Estimated by a model fitted to DFT

orthorhombic AuSn4(010)/hexagonal NbB2(0001) interface
functional: ML-estimated r²SCAN+rVV10
W_sep: 3.37 J/m^2

half-Heusler YPtSb(110)/tetragonal ZnF2(110) interface
functional: ML-estimated r²SCAN+rVV10
W_sep: 1.32 J/m^2

Pb(001) on a TiSi2(001) (C54 structure) substrate
functional: ML-estimated r²SCAN+rVV10
remark: this method has passed no lab check, and failed one on pairs that react
W_sep: 1.28 J/m^2

Im-3m W(110) on P63/mmc Hf(10-11)
functional: ML-estimated r²SCAN+rVV10
W_sep: 5.11 J/m^2

Ru(0001) on a V-terminated V2AlC(0001) (211 MAX type) substrate
functional: ML-estimated r²SCAN+rVV10
remark: this method has passed no lab check, and failed one on pairs that react
W_sep: 6 J/m^2

Cmcm VB(001) on Fm-3m YSb(100)
functional: ML-estimated r²SCAN+rVV10
W_sep: 1.88 J/m^2

rock-salt TbAs(100)/cubic AlAs(100) interface
functional: ML-estimated r²SCAN+rVV10
remark: this method failed a lab check: work of separation
W_sep: 1.24 J/m^2

orthorhombic Ta3N5(110)/hexagonal GaN(11-20) interface
functional: ML-estimated r²SCAN+rVV10
W_sep: 1.68 J/m^2